Predictions of a model fitted to DFT for real and hypothetical materials (not calculations).

Calculations on Tl2Mo2O7 [P2_1/c] with ML-r2SCAN meta-GGA (remark: without LO-TO splitting) yield a highest-frequency Γ mode without LO–TO splitting of 930 cm^-1.
With ML-r2SCANh, we obtain for SrNbO2N [P3_1] (remark: without LO-TO splitting) a highest-frequency Γ mode without LO–TO splitting of 954 cm^-1.
With ML-r2SCAN+U+rVV10, we obtain for Sn2NCl8 [Amm2] (remark: without LO-TO splitting) a highest-frequency Γ mode without LO–TO splitting of 1267 cm^-1.
Calculations on AcUPO2 [Cmcm] with ML-r2SCAN+U (remark: without LO-TO splitting) yield a highest-frequency Γ mode without LO–TO splitting of 515 cm^-1.
Calculations on BaGaAsO5 [P3121] with ML-r2SCAN meta-GGA (remark: without LO-TO splitting) yield a highest-frequency Γ mode without LO–TO splitting of 898 cm^-1.
With ML-r2SCAN+rVV10, we obtain for ordered MgBeIn0.5Ga0.5F7 [P2_1/c] (remark: without LO-TO splitting) a highest-frequency Γ mode without LO–TO splitting of 895 cm^-1.
With ML-r2SCAN+U, we obtain for Na2Ti3V4CdO16 [C2/c] (remark: without LO-TO splitting) a highest-frequency Γ mode without LO–TO splitting of 918 cm^-1.
With ML-r2SCANh, we obtain for ZnInAsTe [R3m] (remark: without LO-TO splitting) a highest-frequency Γ mode without LO–TO splitting of 223 cm^-1.
Calculations on Ag2SeF6 [C2/m] with ML-r2SCAN meta-GGA (remark: without LO-TO splitting) yield a highest-frequency Γ mode without LO–TO splitting of 506 cm^-1.
With ML-r2SCAN meta-GGA, we obtain for FrIn5S8 [C2/m] (remark: without LO-TO splitting) a highest-frequency Γ mode without LO–TO splitting of 346 cm^-1.
Calculations on NbSe5 [C2/m] with ML-r2SCAN+rVV10 (remark: without LO-TO splitting) yield a highest-frequency Γ mode without LO–TO splitting of 310 cm^-1.
With ML-r2SCAN+U, we obtain for NiCoIr2O6 [P-1] (remark: without LO-TO splitting) a highest-frequency Γ mode without LO–TO splitting of 671 cm^-1.
With ML-r2SCAN+rVV10, we obtain for BaSrHgS3 [Pnma] (remark: without LO-TO splitting) a highest-frequency Γ mode without LO–TO splitting of 298 cm^-1.
Calculations on Cs4CdF6 [P-43m] with ML-r2SCAN+rVV10 (remark: without LO-TO splitting) yield a highest-frequency Γ mode without LO–TO splitting of 342 cm^-1.
Calculations on FrKTi7Zn4O19 [Cmcm] with ML-r2SCAN meta-GGA (remark: without LO-TO splitting) yield a highest-frequency Γ mode without LO–TO splitting of 880 cm^-1.
With ML-r2SCAN meta-GGA, we obtain for Ti15Sn4WO40 [P-1] (remark: without LO-TO splitting) a highest-frequency Γ mode without LO–TO splitting of 807 cm^-1.
With ML-r2SCAN+rVV10, we obtain for Na2LaPuS4 [P2/m] (remark: without LO-TO splitting) a highest-frequency Γ mode without LO–TO splitting of 274 cm^-1.
With ML-r2SCAN meta-GGA, we obtain for Ca2InRhO6 [Cmm2] (remark: without LO-TO splitting) a highest-frequency Γ mode without LO–TO splitting of 693 cm^-1.
With ML-r2SCANh, we obtain for Mg14SrZnO16 [P4/mmm] (remark: without LO-TO splitting) a highest-frequency Γ mode without LO–TO splitting of 679 cm^-1.
With ML-r2SCANh, we obtain for Ca2V2O7 [P-1] (remark: without LO-TO splitting) a highest-frequency Γ mode without LO–TO splitting of 965 cm^-1.
With ML-r2SCAN+U, we obtain for MgFe2O4 [Cmcm] (remark: without LO-TO splitting) a highest-frequency Γ mode without LO–TO splitting of 681 cm^-1.
Calculations on ZnInGaTe2S2 [C2] with ML-r2SCAN+rVV10 (remark: without LO-TO splitting) yield a highest-frequency Γ mode without LO–TO splitting of 322 cm^-1.
Calculations on BaBe2Al12Ni3O24 [P-62m] with ML-r2SCAN+U (remark: without LO-TO splitting) yield a highest-frequency Γ mode without LO–TO splitting of 953 cm^-1.
Calculations on Na5Mn2GaF12 [I-42d] with ML-r2SCAN+U (remark: without LO-TO splitting) yield a highest-frequency Γ mode without LO–TO splitting of 532 cm^-1.